Estimated by a model fitted to DFT

{"compound": "Mg(0001) on top of WO2(111)", "method": "ML-r2SCAN+rVV10", "remark": "this method has passed no lab check, and failed one on pairs that react", "work of separation [J/m²]": 1.54}
{"compound": "Ce(111) on LaGaO3(120) (orthorhombic perovskite structure)", "method": "ML-r2SCAN+rVV10", "remark": "this method failed a lab check: a work of adhesion's change between two substrates", "work of separation [J/m²]": 2.47}
{"compound": "film of Ta2N(10-10) on YSe(100)", "method": "ML-r2SCAN+rVV10", "work of separation [J/m²]": 1.81}
{"compound": "film of Y3Ge5(001) on KF(100)", "method": "ML-r2SCAN+rVV10", "remark": "this method failed a lab check: work of separation", "work of separation [J/m²]": 0.24}
{"compound": "Pnma Pd3B(001) on P21/c Pb2O3(100)", "method": "ML-r2SCAN+rVV10", "remark": "this method failed a lab check: work of separation", "work of separation [J/m²]": 1.42}
{"compound": "film of Th(111) on ThTe(110)", "method": "ML-r2SCAN+rVV10", "work of separation [J/m²]": 1.82}
{"compound": "film of Li(100) on NdGa2(10-12)", "method": "ML-r2SCAN+rVV10", "work of separation [J/m²]": 1.77}
{"compound": "film of LaPb3(111) on KN3(100)", "method": "ML-r2SCAN+rVV10", "remark": "this method failed a lab check: work of separation", "work of separation [J/m²]": 0.58}
{"compound": "film of Er(0001) on Mo3Al2C(110)", "method": "ML-r2SCAN+rVV10", "work of separation [J/m²]": 3.66}
{"compound": "film of KNdS2(0001) on CdAs2(100)", "method": "ML-r2SCAN+rVV10", "work of separation [J/m²]": 0.65}
{"compound": "Pnma PdSi(111) on Pm-3m HfRu(110)", "method": "ML-r2SCAN+rVV10", "work of separation [J/m²]": 3.9}
{"compound": "Zr(0001) on ZrO2(210) (polar orthorhombic hafnia structure)", "method": "ML-r2SCAN+rVV10", "remark": "this method failed a lab check: a work of adhesion's change between two substrates", "work of separation [J/m²]": 2.17}
{"compound": "film of TiSi2(021) (Cmcm) on Nb3Pt(110)", "method": "ML-r2SCAN+rVV10", "work of separation [J/m²]": 4.39}
{"compound": "film of NbGa3(101) on Pd2Si(10-10)", "method": "ML-r2SCAN+rVV10", "work of separation [J/m²]": 3.1}
{"compound": "P-6m2 TaN(11-20) on P-3m1 Mg3Nb6O11(0001)", "method": "ML-r2SCAN+rVV10", "remark": "this method failed a lab check: work of separation", "work of separation [J/m²]": 2.34}